These calculated values have been blurred a little, so none is exact.

Our approximate r²SCAN+rVV10 with HSE06 band edges estimate of the electron barrier from the lower sheet into the upper for the 2D heterostructure Sb2Te2Se/HfSe2 is 0.16 eV.
Evaluating the migration barrier (along [0 0 1]) for interstitial lanthanum diffusion in α-quartz GeO2 (P3_121, no. 152, q = +3) with approximate r2SCAN gives 0.45 eV.
For Cl as an interstitial at the interface of Ge on Si0.25Ge0.75(001) (1.59×10¹⁴ per cm²) (remark: another sort of site lies lower; the alloy is an ordered stand-in), the segregation energy (from the interior of Si0.25Ge0.75) at the approximate HSE06 level of theory is 0.0 eV.
Method: approximate r2SCAN; property: upper bound on the migration barrier (within the (2 0 -1) plane); structure: diffusion of aluminum-site zinc via aluminum vacancies in θ-Al2O3 (C2/m, no. 12, q = -4) (remark: The guest and the vacancy have formal charges of one sign, so they may repel, and be kept together only by the definition); value: 3.06 eV.
